Estimates, from a fitted model

ML-estimated band gap [electron volts]
SiGaTe3: 1.0
Zn0.64Mn0.36SiN2: 3.9
Ru0.67Se1.84P0.16: 0.77
CsNaSe2O7: 4.7
Na0.99Li0.01OsO3: 0.05
Er1.96Lu0.04Mo3O12: 3.4
Ca2Ba0.9Sr0.1O2Cl2: 5.8
Sm4SrBi2O10 (#2): 3.3
BiMn6O4 (#63): 1.5
KAg2Sb0.5P0.5S4: 2.5
Tl1.8K0.2GeAs2Se6: 1.4
Ba2SrTe3: 3.2
Ba2GdAlTe5: 1.5
Li0.99Na0.01Si2N3: 6.4
Gd2TiMgO6: 4.1
Ba2Nb0.04InTa0.96O6: 4.1